Learned estimates of DFT results for materials that may not exist.

At the ML-DFT (r2SCAN) level, La2CeZr2TeN5 (P-1) shows a heat of formation of -1.72 eV atom⁻¹.
According to ML-DFT (r2SCAN), a Zn6CaSi2(101) slab (P4/mmm) has a r²SCAN adsorption energy of HCOO of -2.70 eV.
At the ML-r²SCAN+rVV10 with HSE06 band edges level, the NiSi2 (110)/PtSe2 monolayer junction (remark: this method failed a lab check) shows an n-type Schottky barrier height of 0.82 eV.
According to ML-DFT (r2SCAN), Mn4Be2B15C15 (R-3) has a bulk modulus B0 of 209 GPa.
At the ML-DFT (r2SCAN) level, Mn2Al10Si3Ni3Ru6 (P-31m) shows an intrinsic resistivity at 300 K of 22.3 μΩ·cm.
At the ML-DFT (r2SCAN) level, Al3V12C8 (Pmn2_1) shows a bulk modulus B0 of 220 GPa.
At the ML-DFT (r2SCAN) level, a CdK4SeS2(10-2) slab (P2_1) shows a surface energy per unit area of 0.24 J m⁻².
At the ML-r²SCAN+rVV10 level, amorphous Y41La34Ni16Si9 oxide (remark: a learned potential made the glass) shows a mass density (ρ) of 5.48 g/cc.
According to ML-r²SCAN+rVV10, the interface between RuAl (110) and ZrSiO4 (100) (zircon structure) (remark: this method failed a lab check) has a separation work of 1.09 J m⁻².
According to ML-DFT (PBEsol), Pt5Sr2B4 (R3m) has an intrinsic resistivity at 300 K of 55 μΩ·cm.
At the ML-DFT (r2SCAN) level, a MoNb6TiO20(010) slab (Pm) shows an IP of 7.18 eV.
According to ML-DFT (r2SCAN), a BeY4C2(023) slab (Cmcm) has a vacuum work function of 3.02 eV.
According to ML-DFT (PBEsol), ordered Zr2.4Ti0.6N4 (P-6m2) has an intrinsic resistivity at 300 K of 83 μΩ·cm.
At the ML-r²SCAN, quasi-harmonic to first order level, Ca7Cl2F12 (P-6) shows a direction-averaged linear expansion coefficient αL(300 K) computed with the r2SCAN functional of 21.7 ppm/K.
At the ML-r²SCAN on a learned potential's paths level, V migration by the vacancy mechanism in VO(PO4) (P21/c) (charge: 1, path: the easiest) shows a migration barrier Em of 2.37 eV.
According to ML-r²SCAN+rVV10, GaInK2Br4 (P2/m) has an estimated band gap of 2.83 eV.
According to ML-HSE06 with spin–orbit coupling, InP0.8125Sb0.1875/Al0.9375Ga0.0625As on InP(001) (remark: this method failed a lab check) has a valence band lineup (InP0.8125Sb0.1875 measured from Al0.9375Ga0.0625As) of 0.39 eV.
According to ML-r²SCAN+rVV10, MgF2 (101) [P4_2/mnm] deposited on As2Te3 (001) [C2/m] (remark: this method failed a lab check) has an ideal work of separation (W_sep) of 0.22 J m⁻².
According to ML-r²SCAN+rVV10, KSrLaBr6 (P-31c) has an average electron effective mass of 42 m₀.
At the ML-DFT (r2SCAN) level, Sn6RhNi2 (P-31m) shows a plasma frequency of 4.72 eV.
According to ML-r²SCAN+rVV10, a-Ga2O3-GeO2-Ta2O5 (33.1 mol% Ga2O3 and 14 mol% Ta2O5, balance GeO2) (remark: a learned potential made the glass) has a mass density (ρ) of 5.28 g/cc.
At the ML-r²SCAN+rVV10 level, Im-3m Cr(110) on R-3 CaSnO3(0001) (remark: this method failed a lab check) shows an ideal work of separation (W_sep) of 0.89 J m⁻².
At the ML-r²SCAN with HSE06 band edges level, a Li dopant on a Mg site in ordered Mg0.25Zn0.75Se (I-42m) (remark: further charges may be stable) shows an acceptor level (0/-1) above Ev of 0.35 eV.
According to ML-r²SCAN+rVV10, InAg3F6 (P2_1/c) has an average electron effective mass of 0.45 m₀.